Machine-learning estimates for possibly hypothetical materials:

| compound | space group | case | functional | remark | result |
|---|---|---|---|---|---|
| Ca₄H₂O₉Si₂ | Cmc2₁, orthorhombic | - | ML-hybrid DFT (HSE06) | - | estimated bandgap energy 6.33 eV |
| CuS₄Sc₂ | P4̄n2, tetragonal | - | ML-DFT (r2SCAN) | - | B_0 83 GPa |
| AgC₃Cl₃O (001) | Pbca, orthorhombic | - | ML-DFT (r2SCAN) | - | E_surf 0.07 J/m² |
| PbTiSeO6 | P-31c | (0001) surface | ML-DFT (r2SCAN) | - | VBM depth below vacuum 5.61 eV |
| In₀.₅Al₀.₁₈₇₅Ga₀.₃₁₂₅As/AlP₁₋ₓSbₓ (x = 0.625) interface on a (110) InP substrate | - | - | ML-HSE06 + SOC | this method failed a lab check | valence band offset of the first layer with respect to the second layer -0.12 eV |
| GdB₂/In₂AsP(001) contact | - | - | ML-DFT (r2SCAN) | - | interfacial energy σ -0.23 J/m² |
| glassy silicon magnesium oxynitride (Si₀.₉Mg₀.₁O₀.₉₇N₀.₆₂) | - | - | ML-r2SCAN+rVV10 | a learned potential made the glass | formation energy per atom -2.13 eV/atom |
| SrIrRu2 | Cmcm | - | ML-DFT (r2SCAN) | - | α_V/3 at 300 K 8.8 ppm/K |
| O₆Sr₂TiZr | I4/m, tetragonal | Ti_Zr + Zr_Ti antisite pair, charge: 0 | ML-DFT (r2SCAN) | - | formation energy of a close antisite pair 0.04 eV |
| Ir₁₂Mn₁₇ | I4̄3m, cubic | - | ML-DFT (r2SCAN) | - | ΔH_f -0.34 eV/atom |
| glassy Al₀.₇₂Hf₀.₂₈O₁.₆₄ | - | - | ML-r2SCAN+rVV10 | a learned potential made the glass | formation energy per atom -3.38 eV/atom |
| ErLaMg₂O₂P₂ | P4mm, tetragonal | - | ML-DFT (r2SCAN) | - | electron effective mass m* 0.46 m₀ |
| SiO₂ with a PtPb overlayer | - | - | ML-DFT (r2SCAN) | a learned potential made the glass; this method failed a lab check | EWF 3.87 eV |
| FeNbO₈Sr₄ (111) | Cmmm, orthorhombic | from the bulk band edges | ML-hybrid DFT (HSE06) | - | VBM depth below vacuum 4.42 eV |
| SrAg2ZrS4 | I222 | - | ML-hybrid DFT (HSE06) | - | ΔH_f -1.24 eV/atom |
| interface between Ba(110) and Zr-terminated SrZrO₃(101) (orthorhombic perovskite structure) | - | - | ML-r2SCAN+rVV10 | this method failed a lab check | interfacial work of separation 1.29 J/m² |
| BiCsSn | C222₁, orthorhombic | Cs_Sn + Sn_Cs antisite pair, charge: 0 | ML-DFT (r2SCAN) | - | formation energy of a close antisite pair 1.41 eV |
| GaN₂Tb | I4̄2d, tetragonal | nitrogen vacancy | ML-DD-RSH-CAM | further charges may be stable; 4f levels left out | (+1/0) thermodynamic transition level above the valence band edge 2.83 eV |
| Na₅NbO₈Te | C2/c, monoclinic | - | ML-DFT (r2SCAN) | without LO-TO splitting | highest phonon wavenumber at q = 0 (without LO–TO splitting) 765 cm⁻¹ |
| AlₓGa₁₋ₓAs (x = 0.9375)/Si₁₋ₓGeₓ (x = 0.875) interface on a (001) Al₀.₇₅Ga₀.₂₅As substrate | - | - | ML-HSE06 + SOC | this method failed a lab check | conduction band offset of the second layer with respect to the first layer -0.04 eV |
| CdCo₂S₃ | Cc, monoclinic | - | ML-DFT (r2SCAN) | - | ΔH_f -0.58 eV/atom |
| P-62m TaN(10-11) on F-43m ZnTe(110) | - | - | ML-r2SCAN+rVV10 with HSE06 band edges | this method failed a lab check | barrier height Φ_Bn 0.87 eV |
| Cs4Sr2SiGeO8 | C2/c | - | ML-DFT (r2SCAN) | - | hole effective mass m_p* 8.3 m₀ |
| P63/mmc Dy(0001) on Ia-3 Lu2O3(100), fit 2 | - | - | ML-r2SCAN+rVV10 | this method failed a lab check | interfacial work of separation 2.16 J/m² |
| Pd₆ScTe (001) | P4/mmm, tetragonal | - | ML-RPBE | - | *OH adsorption energy ΔE from RPBE 0.64 eV |
| P6/mmm LaCu2(0001) on C2/c Y2SiO5(20-1), fit 2 | - | - | ML-r2SCAN+rVV10 with HSE06 band edges | this method failed a lab check | barrier height Φ_Bn 1.77 eV |
| SrMg3In | Pnma | - | ML-DFT (r2SCAN) | - | modulus of rigidity 20.4 GPa |
| Si3Te4 | R-3m | (01-12) surface | ML-DFT (r2SCAN) | - | E_surf 0.19 J/m² |
| Bi₄S₃Sb₂Se₂Te₄ (221̄) | P2/m, monoclinic | from the bulk band edges | ML-r2SCAN+rVV10 | - | VBM depth below vacuum 4.90 eV |
| F₁₂Fe₂KLi₂Rb₃ (102) | P2₁, monoclinic | - | ML-DFT (r2SCAN) | - | E_surf 0.37 J/m² |
| Al₂₄MnTi₇ | P4mm, tetragonal | - | ML-DFT (r2SCAN) | - | B_0 114 GPa |
| F₆IrLiRb | P312, trigonal | - | ML-DFT (r2SCAN) | - | electron effective mass m* 27.4 m₀ |